Estimates for ideal, clean interfaces

Compound	Theory	Remark	Result
Cu3Au(111) on TiSi(110) (FeB structure)	ML-r²SCAN+rVV10	this method has passed no lab check, and failed one on pairs that react	separation work 2.84 J m⁻²
W2B(101) [I4/mcm]/SrO(100) [Fm-3m] interface	ML-r²SCAN+rVV10	this method failed a lab check: work of separation	ideal work of separation (W_sep) 1.61 J m⁻²
CrB4(101) [Pnnm]/MoP(0001) [P-6m2] interface	ML-r²SCAN+rVV10	-	ideal work of separation (W_sep) 5.06 J m⁻²
Pmmn Ag3Sn(100) on Fm-3m K2O(111)	ML-r²SCAN+rVV10	this method failed a lab check: work of separation	ideal work of separation (W_sep) 0.46 J m⁻²
InP(110) [F-43m]/LaScO3(001) [Pnma] interface	ML-r²SCAN+rVV10	-	ideal work of separation (W_sep) 1.32 J m⁻²
Cr3Si(110) [Pm-3n]/ScNiSb(110) [F-43m] interface	ML-r²SCAN+rVV10	this method failed a lab check: work of separation	ideal work of separation (W_sep) 3.42 J m⁻²
LaSeF(0001) [P63/mmc]/BaF2(111) [Fm-3m] interface	ML-r²SCAN+rVV10	-	ideal work of separation (W_sep) 0.85 J m⁻²
HfB2(0001) [P6/mmm]/TaC(100) [Fm-3m] interface	ML-r²SCAN+rVV10	-	ideal work of separation (W_sep) 4.23 J m⁻²
MgAl2O4(110) [Fd-3m]/SrZrO3(001) [Pnma] interface	ML-r²SCAN+rVV10	-	ideal work of separation (W_sep) 2.7 J m⁻²
BiGaO3(001) [Pcca]/Sr3V2O8(01-12) [R-3m] interface	ML-r²SCAN+rVV10	-	ideal work of separation (W_sep) 0.85 J m⁻²
TiAl(110) [P4/mmm]/NaN3(01-12) [R-3m] interface	ML-r²SCAN+rVV10	this method failed a lab check: work of separation	ideal work of separation (W_sep) 0.71 J m⁻²
Po(100) [Pm-3m]/Y3TaO7(010) [C2221] interface	ML-r²SCAN+rVV10	this method failed a lab check: work of separation	ideal work of separation (W_sep) 0.54 J m⁻²
I41/amd WB(112) on I-43m Pd16S7(110)	ML-r²SCAN+rVV10	-	ideal work of separation (W_sep) 3.13 J m⁻²
CuTe(001) [Pmmn]/Ni(111) [Fm-3m] interface	ML-r²SCAN+rVV10	-	ideal work of separation (W_sep) 1.49 J m⁻²
ZnSiO3(100) [C2/c]/SrGeTeO6(11-20) [P312] interface	ML-r²SCAN+rVV10	-	ideal work of separation (W_sep) 1.33 J m⁻²
RbSmO2(10-11) [R-3m]/LaSeF(10-12) [P63/mmc] interface	ML-r²SCAN+rVV10	-	ideal work of separation (W_sep) 0.83 J m⁻²
Ce(111) on YF3(010) (β-YF3 structure)	ML-r²SCAN+rVV10	this method failed a lab check: a work of adhesion's change between two substrates	separation work 0.74 J m⁻²
Pnma SrHfO3(001) on Cmc21 BaZnF4(010)	ML-r²SCAN+rVV10	-	ideal work of separation (W_sep) 1.08 J m⁻²
R-3m RbTbS2(0001) on Fm-3m NaBr(110)	ML-r²SCAN+rVV10	-	ideal work of separation (W_sep) 0.19 J m⁻²
C2/m Hf2Te(001) on P-3m1 ZrS2(0001)	ML-r²SCAN+rVV10	this method failed a lab check: work of separation	ideal work of separation (W_sep) 0.81 J m⁻²
TbMg(110) [Pm-3m]/ZnSiO3(100) [C2/c] interface	ML-r²SCAN+rVV10	this method failed a lab check: work of separation	ideal work of separation (W_sep) 2.38 J m⁻²
Fd-3m Ti2C(110) on Fd-3m Fe3O4(110)	ML-r²SCAN+rVV10	-	ideal work of separation (W_sep) 6.55 J m⁻²
I4/mcm Ni2B(211) on R-3 Mo3Te4(10-11)	ML-r²SCAN+rVV10	-	ideal work of separation (W_sep) 1.59 J m⁻²
Hf(0001) on TiSi(210) (FeB structure)	ML-r²SCAN+rVV10	this method has passed no lab check, and failed one on pairs that react	separation work 3.5 J m⁻²